Machine-learning estimates, not calculations

Within ML-predicted HSE06, a Hᵢ-Ga_Ce pair in ceria (cerium(IV) oxide) [Fm3̄m, cubic] is found to have a complex binding energy for Ga_Ce[2-] + Hᵢ[0] → (Ga_Ce-Hᵢ)[2-] (energy released on pairing) of 1.04 eV. A V_Ge-Bi_Ge pair in diamond-cubic germanium [Fd3̄m, cubic] was studied in ML-predicted HSE06 (remark: shallow levels aren't counted), where its (2-/3-) charge transition level above the VBM equals 0.6 eV. Si on Se's site next to Zr on W's site in 2H-WSe2 [P63/mmc] was studied in ML-estimated HSE06, where its complex binding energy for Si_Se[0] + Zr_W[-] → (Si_Se-Zr_W)[-] (energy released on pairing) equals 0.3 eV. A Feᵢ-N_O pair in alpha-quartz germanium oxide was studied in ML-predicted HSE06, where its complex binding energy for Fermi level at the host's own trapped hole's level (energy released on pairing) equals -1.56 eV. Within ML-HSE06, a Ta_B-Sb_B pair in h-boron nitride (remark: shallow levels aren't counted) is found to have a (4+/2+) charge transition level above the VBM of 0.9 eV. Within ML-HSE06, a Naᵢ-Ba_Hf pair in monoclinic hafnium dioxide [P2₁/c, monoclinic] is found to have a complex binding energy for EF = Ev + Eg/2 (energy released on pairing) of 0.72 eV. Be on In's site next to interstitial F in bixbyite In2O3 [Ia-3] was studied in ML-estimated HSE06, where its complex binding energy for Be_In[0] + Fᵢ[-] → (Be_In-Fᵢ)[-] (energy released on pairing) equals 0.58 eV. Within ML-r²SCAN, Bᵢ migration in zinc-blende aluminum arsenide [F4̄3m, cubic] (neutral) is found to have a migration barrier of 0.7 eV. Within ML-estimated HSE06, a V_N-Zn_Si pair in β-silicon nitride is found to have a complex binding energy for EF = Ev + Eg/2 (energy released on pairing) of 3.08 eV. A Liᵢ-Zn_Al pair in alpha-aluminium oxide was studied in surrogate HSE06 (remark: shallow levels aren't counted), where its (2+/+) charge transition level below the CBM equals 7.89 eV. P on Ga's site next to W on Ga's site in zinc-blende GaAs [F-43m] was studied in ML-HSE06 (remark: shallow levels aren't counted), where its (+/0) charge transition level above the VBM equals 1.04 eV. Within ML-predicted HSE06, Al on Si's site next to a vacancy of Si in alpha-quartz SiO2 [P3221] is found to have a complex binding energy for Al_Si[-] + V_Si[4-] → (Al_Si-V_Si)[5-] (energy released on pairing) of -2.17 eV. Within ML-HSE06, a Si_Ca-Cd_Ca pair in fluorite calcium fluoride is found to have a complex binding energy for neutral defects (energy released on pairing) of 0.59 eV. Within surrogate HSE06, a V_Si-N_O pair in sinoite (disilicon dinitride oxide) (remark: shallow levels aren't counted) is found to have a (3-/4-) charge transition level above the VBM of 5.14 eV. Within ML-predicted HSE06, Li on C's site next to Si on C's site in C [Fd-3m] (remark: shallow levels aren't counted) is found to have a (+/0) charge transition level below the CBM of 4.2 eV. Within ML-HSE06, a V_Ga-As_O pair in monoclinic gallia is found to have a complex binding energy for neutral defects (energy released on pairing) of 5.9 eV. Se on N's site next to interstitial N in wurtzite AlN [P63mc] was studied in ML-estimated HSE06, where its complex binding energy for Se_N[+] + Nᵢ[-] → (Se_N-Nᵢ)[0] (energy released on pairing) equals 0.97 eV. A K_Si-Au_Si pair in diamond cubic silicon [Fd3̄m, cubic] was studied in ML-predicted HSE06, where its complex binding energy for neutral defects (energy released on pairing) equals 2.29 eV. Within estimated r²SCAN, Asᵢ migration in zircon-type hafnium orthosilicate [I4₁/amd, tetragonal] (+5 charge state) is found to have a migration barrier of 1.49 eV. Sc on Hf's site next to a vacancy of Hf in HfZrO4 [Pc] (an ordered alloy) was studied in ML-estimated HSE06 (remark: shallow levels aren't counted), where its (2-/3-) charge transition level above the VBM equals 1.94 eV. Sb on Si's site next to interstitial H in 4H-SiC [P63mc] was studied in ML-HSE06, where its complex binding energy for Sb_Si[+] + Hᵢ[-] → (Sb_Si-Hᵢ)[0] (energy released on pairing) equals 0.66 eV. Within ML-estimated HSE06, a Zn_Si-Sc_Zr pair in zircon (ZrSiO₄) (remark: shallow levels aren't counted) is found to have a (0/-) charge transition level below the CBM of 5.55 eV. A Geᵢ-Hf_Ge pair in zinc-blende Si₀.₅Ge₀.₅ (an ordered alloy) was studied in ML-HSE06 (remark: shallow levels aren't counted), where its (2+/0) charge transition level above the VBM equals 0.52 eV. Within estimated HSE06, N on O's site next to Sc on Y's site in cubic Y2O3 [Ia-3] (remark: shallow levels aren't counted) is found to have a (3+/2+) charge transition level above the VBM of 1.43 eV.